Estimates for ideal, clean interfaces

| formula | functional | remark | work of separation [J/m²] |
|---|---|---|---|
| CuAu-type NbIr(101) on ilmenite-type CaSnO3(0001) | ML-r2SCAN+rVV10 | this method failed a lab check: work of separation | 1.6 |
| Pm-3m YZn(111) on I4/mcm Co2B(101) | ML-r2SCAN+rVV10 | - | 3.4 |
| pyrite-type PdSb2(100) on orthorhombic AuSn4(010) | ML-r2SCAN+rVV10 | - | 0.9 |
| β-Ta2N(10-10) on orthorhombic Cr3C2(001) | ML-r2SCAN+rVV10 | - | 4.6 |
| TiSi2(001) (Fddd) on foordite SnNb2O6(001) | ML-r2SCAN+rVV10 | this method failed a lab check: work of separation | 1.7 |
| rutile-type IrO2(110) on cubic MgSe2(110) | ML-r2SCAN+rVV10 | this method failed a lab check: work of separation | 2.5 |
| cubic YZn(100) on trigonal Co2AlSi2(01-11) | ML-r2SCAN+rVV10 | - | 3 |
| Tl(0001) on ZrN(001) (rock salt structure) | ML-r2SCAN+rVV10 | this method has passed no lab check, and failed one on pairs that react | 1.2 |
| I4/mmm WSi2(001) on R-3m TlBiTe2(10-14) | ML-r2SCAN+rVV10 | this method failed a lab check: work of separation | 1.4 |
| orthorhombic YGe3(021) on cubic Ge(110) | ML-r2SCAN+rVV10 | this method failed a lab check: work of separation | 1.7 |
| tetragonal Fe2B(001) on β-TeO3(01-12) | ML-r2SCAN+rVV10 | this method failed a lab check: work of separation | 5 |
| bct In(110) on cubic BP(100) | ML-r2SCAN+rVV10 | this method failed a lab check: work of separation | 2 |
| cubic LaMg(100) on cubic Pd3Sn(111) | ML-r2SCAN+rVV10 | - | 2.7 |
| cubic GeTe(111) on rhombohedral RbDyO2(0001) | ML-r2SCAN+rVV10 | - | 0.4 |
| Fd-3m ZnAl2O4(100) on R-3m NaLuS2(10-14) | ML-r2SCAN+rVV10 | - | 1.6 |
| defect chalcopyrite ZnAl2Se4(100) on orthorhombic FeP2(101) | ML-r2SCAN+rVV10 | - | 0.7 |
| monoclinic ScTaO4(010) on orthorhombic Sr2Ge(100) | ML-r2SCAN+rVV10 | - | 1.1 |
| cubic PbF2(110) on tetragonal PrOBr(001) | ML-r2SCAN+rVV10 | - | 0.3 |
| cubic LaTe(100) on hexagonal Hf5Si3(10-10) | ML-r2SCAN+rVV10 | - | 2 |
| rhombohedral RbLaS2(0001) on orthorhombic Ag3AsS4(010) | ML-r2SCAN+rVV10 | - | 0.3 |
| Fd-3m ZnAl2O4(111) on Pnna SnWO4(010) | ML-r2SCAN+rVV10 | - | 2.4 |
| cubic YbHg(110) on hexagonal Pd2Ge(10-10) | ML-r2SCAN+rVV10 | - | 2.7 |
| A15 Cr3Si(100) on face-centered cubic Pt(111) | ML-r2SCAN+rVV10 | - | 4.9 |
| hexagonal MoP(0001) on tetragonal BaHI(001) | ML-r2SCAN+rVV10 | this method failed a lab check: work of separation | 0.9 |